Approximate values from a learned model for possibly hypothetical materials

According to ML-r2SCAN meta-GGA, rhombohedral Pd6MoP (R-3, rhombohedral) has a N(EF) of 0.54 per eV per atom.
At the ML-r2SCAN meta-GGA level, trigonal Cu14Fe7Ti5Si (P3m1, trigonal) shows a N(EF) of 0.57 per eV per atom.
At the ML-r2SCAN meta-GGA level, monoclinic Au3Pt15Os2La20 (C2/m, monoclinic) shows a N(EF) of 0.48 per eV per atom.
According to ML-r2SCAN meta-GGA, rhombohedral Ga4Ca3 (R-3, rhombohedral) has a N(EF) of 0.46 per eV per atom.
At the ML-r2SCAN meta-GGA level, orthorhombic PdPt3Ir (Cmcm, orthorhombic) shows a N(EF) of 1.5 per eV per atom.
According to ML-r2SCAN meta-GGA, Mn5Co3Ru6 (Pmma) has a N(EF) of 0.71 per eV per atom.
According to ML-r2SCAN meta-GGA, Fe2CoRhGa4 (Amm2) has a N(EF) of 0.37 per eV per atom.
At the ML-r2SCAN meta-GGA level, tetragonal Ni4Mg5Y9 (P4/mmm, tetragonal) shows a N(EF) of 0.8 per eV per atom.
According to ML-r2SCAN+rVV10, orthorhombic GeTaSe3 (Pnma, orthorhombic) has a N(EF) of 0.34 per eV per atom.
According to ML-r2SCAN meta-GGA, orthorhombic CrV6Ge (Amm2, orthorhombic) has a N(EF) of 0.9 per eV per atom.
At the ML-r2SCAN meta-GGA level, hexagonal Au3Pt2La (P6/mmm, hexagonal) shows a N(EF) of 0.23 per eV per atom.
According to ML-r2SCAN meta-GGA, monoclinic SnGa3In4 (Pc, monoclinic) has a N(EF) of 0.38 per eV per atom.
According to ML-r2SCAN+rVV10, orthorhombic Ba3SiO (Pmma, orthorhombic) has a N(EF) of 0.045 per eV per atom.
At the ML-r2SCAN meta-GGA level, MnRh2Pt8 (C2/m) shows a N(EF) of 1.2 per eV per atom.
According to ML-r2SCAN meta-GGA, cubic Pt2CuPd (Fm-3m, cubic) has a N(EF) of 1.1 per eV per atom.
According to ML-r2SCAN meta-GGA, Ag3NiRh6Pt2 (R-3m) has a N(EF) of 1.0 per eV per atom.
According to ML-r2SCAN meta-GGA, tetragonal GaNi6Mn (P4/mmm, tetragonal) has a N(EF) of 0.53 per eV per atom.
At the ML-r2SCAN meta-GGA level, tetragonal AuPt6Rh (P4/mmm, tetragonal) shows a N(EF) of 1.0 per eV per atom.
According to ML-r2SCAN meta-GGA, tetragonal Mg4CuCa5 (P4/mmm, tetragonal) has a N(EF) of 0.8 per eV per atom.
According to ML-r2SCAN meta-GGA, Te17Se15 (Pm-3m) has a N(EF) of 0.40 per eV per atom.
According to ML-r2SCAN meta-GGA, Mg3PtIr2In3 (P-62m) has a N(EF) of 0.36 per eV per atom.
At the ML-r2SCAN meta-GGA level, tetragonal HfMg2 (I4/mmm, tetragonal) shows a N(EF) of 0.43 per eV per atom.
At the ML-r2SCAN meta-GGA level, monoclinic Zn5Cu2 (C2/c, monoclinic) shows a N(EF) of 0.23 per eV per atom.
According to ML-r2SCAN meta-GGA, Hf2Ti3Ga3Fe8Co4 (P-6m2) has a N(EF) of 0.61 per eV per atom.
At the ML-r2SCAN+rVV10 level, rhombohedral Y6Te3Se2 (R-3m, rhombohedral) shows a N(EF) of 0.43 per eV per atom.
According to ML-r2SCAN meta-GGA, orthorhombic Y7Mg6 (Pmma, orthorhombic) has a N(EF) of 0.8 per eV per atom.
At the ML-r2SCAN meta-GGA level, Y6InAl5 (Cmmm) shows a N(EF) of 0.33 per eV per atom.
At the ML-r2SCAN meta-GGA level, Sr9Ca3Ga24Cu20 (P312) shows a N(EF) of 0.38 per eV per atom.
According to ML-r2SCAN meta-GGA, tetragonal LaMgScY (P4mm, tetragonal) has a N(EF) of 1.1 per eV per atom.
According to ML-r2SCAN meta-GGA, YAu3As2 (R3m) has a N(EF) of 0.12 per eV per atom.
According to ML-r2SCAN meta-GGA, monoclinic Co16La8Ge3Sb12P (P2/m, monoclinic) has a N(EF) of 0.45 per eV per atom.
At the ML-r2SCAN meta-GGA level, orthorhombic CoYb2Ge6 (Amm2, orthorhombic) shows a N(EF) of 0.8 per eV per atom.